Calculated results with some random noise added

Calculations on the +4 state of diffusing C interstitials in Ga2O3 (β-phase) with approximate HSE06 yield a migration barrier (along [0 1 0]) of 1.26 eV.

Calculations on W_Co bound to a nearest-neighbour Co vacancy in fluorite-type CoSi2 with approximate r2SCAN yield a rate-limiting migration barrier (in all three dimensions) of 2.19 eV.

With approximate HSE06, we obtain for Bi on Si's site next to Se on Si's site in silicon a +1/0 thermodynamic level (from VBM) of 1.08 eV.

Calculations on one Ta atom in place of a host Hf atom and Al on the Hf sublattice side by side in polar orthorhombic HfO2 with approximate HSE06 yield a +1/0 thermodynamic level (from VBM) of 0.63 eV.

With approximate HSE06, we obtain for O on the N site beside F on the O site in orthorhombic Si2N2O a E_C − ε(0/-2) of 1.04 eV.

Calculations on B on Si's site next to Hf on Si's site in β-Si3N4 with approximate HSE06 (remark: some electrons of B_Si–Hf_Si(-3) may be the host's own; some electrons of Hf_Si(-2) may be the host's own) yield an energy gain upon B_Si(-1) + Hf_Si(-2) → B_Si–Hf_Si(-3) of -0.4 eV.

Calculations on the O_C-P_C pair in diamond (C) with approximate HSE06 yield a +2/+1 thermodynamic level (from VBM) of 0.68 eV.

With approximate HSE06, we obtain for Ge substituting for Si as a nearest neighbour of a single S atom replacing C in 4H-SiC an energy of the +2/+1 transition above the valence band top of 2.29 eV.